Estimated by a model fitted to DFT

Im-3m V(110) on P63/mmc AuSn(0001) by estimated r²SCAN+rVV10 => work of separation (WoS) 3.3 J/m^2